Estimates from a network trained on simulations for materials that may not exist (not first-principles results):

| crystal | symmetry | functional | unscreened intraband plasma energy [eV] |
|---|---|---|---|
| MgAgAu$_{14}$ | P4/mmm | ML-r2SCAN+rVV10 | 7.60 |